Surrogate-model predictions for known or invented materials.

ML-r²SCAN with hybrid band edges run on a-BeZrO3 deposited on InGaAs2 (remark: a learned potential made the glass; this method failed a lab check) finished: electron barrier = 2.8 eV
ML-r²SCAN with hybrid band edges run on a-Ti0.8Zn0.2O1.8 deposited on GaN (remark: a learned potential made the glass; this method failed a lab check) finished: electron barrier = 0.8 eV
ML-r²SCAN with hybrid band edges run on a-Nb2O5 deposited on GaAs (remark: a learned potential made the glass; this method failed a lab check) finished: electron barrier = 0.5 eV
ML-r²SCAN with hybrid band edges run on a-Ge0.6Hf0.4Se1.22N0.52 deposited on 4H-SiC (remark: a learned potential made the glass; this method failed a lab check) finished: electron barrier = 0.2 eV
ML-r²SCAN with hybrid band edges run on amorphous Sc0.9Y0.1N1.5 on Si (remark: a learned potential made the glass; this method failed a lab check) finished: electron barrier = 0.3 eV
ML-r²SCAN with hybrid band edges run on amorphous Zr2Ta2O9 on monolayer MoS2 (remark: a learned potential made the glass; this method failed a lab check) finished: electron barrier = 1.4 eV
ML-r²SCAN with hybrid band edges run on a-La0.7Ba0.3O1.35 deposited on GaAs (remark: a learned potential made the glass; this method failed a lab check) finished: electron barrier = 1.6 eV
ML-r²SCAN with hybrid band edges run on a-Sn0.6Al0.4O1.54N0.17 deposited on 4H-SiC (remark: a learned potential made the glass; this method failed a lab check) finished: electron barrier = -1.4 eV
ML-r²SCAN with hybrid band edges run on a-Ta2Ti2O9 deposited on 4H-SiC (remark: a learned potential made the glass; this method failed a lab check) finished: electron barrier = 0.0 eV
ML-r²SCAN with hybrid band edges run on a-B0.8Ta0.2O1.7 deposited on ML WS2 (remark: a learned potential made the glass; this method failed a lab check) finished: electron barrier = 1.6 eV
ML-r²SCAN with hybrid band edges run on a-Dy0.8Zr0.2O1.6 deposited on Si3Ge (remark: a learned potential made the glass; this method failed a lab check; 4f levels left out) finished: electron barrier = 1.9 eV
ML-r²SCAN with hybrid band edges run on a-PrTaO4 deposited on SiGe3 (remark: a learned potential made the glass; this method failed a lab check; 4f levels left out) finished: electron barrier = 2.1 eV
ML-r²SCAN with hybrid band edges run on a-Er0.9Hf0.1O0.94N0.4 deposited on ML WS2 (remark: a learned potential made the glass; this method failed a lab check; 4f levels left out) finished: electron barrier = 2.4 eV
ML-r²SCAN with hybrid band edges run on a-Al0.9Sr0.1O1.45 deposited on 4H-SiC (remark: a learned potential made the glass; this method failed a lab check) finished: electron barrier = 0.9 eV
ML-r²SCAN with hybrid band edges run on amorphous Ti1O1.71N0.19 on Si (remark: a learned potential made the glass; this method failed a lab check) finished: electron barrier = -0.1 eV
ML-r²SCAN with hybrid band edges run on a-Be0.7Hf0.3O1.3 deposited on Si (remark: a learned potential made the glass; this method failed a lab check) finished: electron barrier = 2.1 eV
ML-r²SCAN with hybrid band edges run on a-SnO2 deposited on InAlAs2 (remark: a learned potential made the glass; this method failed a lab check) finished: electron barrier = -1.4 eV
ML-r²SCAN with hybrid band edges run on amorphous Sm0.6Ti0.4O1.7 on GaN (remark: a learned potential made the glass; this method failed a lab check; 4f levels left out) finished: electron barrier = 1.3 eV
ML-r²SCAN with hybrid band edges run on amorphous Si1O1.45N0.36 on Ga2AsP (remark: a learned potential made the glass; this method failed a lab check) finished: electron barrier = 3.2 eV
ML-r²SCAN with hybrid band edges run on a-B0.8Ta0.2O1.7 deposited on SiGe3 (remark: a learned potential made the glass; this method failed a lab check) finished: electron barrier = 2.3 eV
ML-r²SCAN with hybrid band edges run on a-Zr0.8La0.2O1.9 deposited on GaN (remark: a learned potential made the glass; this method failed a lab check) finished: electron barrier = 1.5 eV
ML-r²SCAN with hybrid band edges run on a-Dy0.8Ge0.2O1.6 deposited on ML MoS2 (remark: a learned potential made the glass; this method failed a lab check; 4f levels left out) finished: electron barrier = 3.0 eV
ML-r²SCAN with hybrid band edges run on a-Al0.7Ho0.3O1.5 deposited on 4H-SiC (remark: a learned potential made the glass; this method failed a lab check; 4f levels left out) finished: electron barrier = 0.8 eV
ML-r²SCAN with hybrid band edges run on a-Al0.8Sr0.2O1.02N0.25 deposited on 4H-SiC (remark: a learned potential made the glass; this method failed a lab check) finished: electron barrier = 0.6 eV
ML-r²SCAN with hybrid band edges run on amorphous Dy2Ge2O7 on monolayer WSe2 (remark: a learned potential made the glass; this method failed a lab check; 4f levels left out) finished: electron barrier = 1.1 eV
ML-r²SCAN with hybrid band edges run on a-Zn0.8Si0.2O0.87N0.22 deposited on 4H-SiC (remark: a learned potential made the glass; this method failed a lab check) finished: electron barrier = -1.1 eV
ML-r²SCAN with hybrid band edges run on a-Si3Sc4 deposited on ML WS2 (remark: a learned potential made the glass; this method failed a lab check) finished: electron barrier = 1.5 eV
ML-r²SCAN with hybrid band edges run on a-HfO1.22N0.52 deposited on ML MoS2 (remark: a learned potential made the glass; this method failed a lab check) finished: electron barrier = 1.9 eV
ML-r²SCAN with hybrid band edges run on amorphous Al0.5B0.5O1.09N0.27 on Si (remark: a learned potential made the glass; this method failed a lab check) finished: electron barrier = 2.2 eV
ML-r²SCAN with hybrid band edges run on a-Ga0.8Nd0.2O1.5 deposited on 4H-SiC (remark: a learned potential made the glass; this method failed a lab check; 4f levels left out) finished: electron barrier = -0.6 eV
ML-r²SCAN with hybrid band edges run on a-Al0.7Sn0.3O1.2N0.3 deposited on ML MoS2 (remark: a learned potential made the glass; this method failed a lab check) finished: electron barrier = 0.5 eV
ML-r²SCAN with hybrid band edges run on a-Al0.7Nb0.3O1.8 deposited on SiGe3 (remark: a learned potential made the glass; this method failed a lab check) finished: electron barrier = 1.5 eV